{"formula": "Rb3TaS4", "sg": "I-43m", "xc": "ML-r2SCAN meta-GGA", "ε_elec from r2SCAN": 3.38}